Neural-network predictions (not first-principles results)

1. Li1 Pu1 Te2 [R-3m]: ML-r²SCAN+rVV10 shifted to the HSE06 gap refractive index perpendicular to the c axis at 589 nm 3.46
2. YMnAsO [P4/nmm]: ML-r²SCAN shifted to the HSE06 gap refractive index perpendicular to the c axis at 589 nm 3.72
3. AgPdP3O9 [R3]: ML-r²SCAN+U shifted to the HSE06 gap refractive index perpendicular to the c axis at 589 nm 1.76
4. Al1 Br1 Se1 [P63mc]: ML-r²SCAN+rVV10 shifted to the HSE06 gap refractive index perpendicular to the c axis at 589 nm 2.23
5. Fe4 H20 Hg16 Mo1 N4 O20 [I-42m]: ML-r²SCAN+rVV10 shifted to the HSE06 gap refractive index perpendicular to the c axis at 589 nm 2.68
6. Cl6 Hg1 K1 Sb1 [P312]: ML-r²SCAN+rVV10 shifted to the HSE06 gap refractive index perpendicular to the c axis at 589 nm 2.01
7. Ir1 Ni1 O6 Sr1 [P312]: ML-r²SCAN+U shifted to the HSE06 gap refractive index perpendicular to the c axis at 589 nm 3.43
8. Cl8 Ta3 Te1 Tl1 [P3m1]: ML-r²SCAN+rVV10 shifted to the HSE06 gap refractive index perpendicular to the c axis at 589 nm 2.36
9. Ba2La2Cu2Ti2O11 [P4/mmm]: ML-r²SCAN shifted to the HSE06 gap refractive index perpendicular to the c axis at 589 nm 2.54
10. Ce1 Rb1 S1 Te1 [R3m]: ML-r²SCAN+rVV10 shifted to the HSE06 gap refractive index perpendicular to the c axis at 589 nm 2.33
11. Fr2AmCl6 [I4/mmm]: ML-r²SCAN+rVV10 shifted to the HSE06 gap refractive index perpendicular to the c axis at 589 nm 1.97
12. Br8 K3 Pb1 Tl3 [R-3m]: ML-r²SCAN+U+rVV10 shifted to the HSE06 gap refractive index perpendicular to the c axis at 589 nm 1.95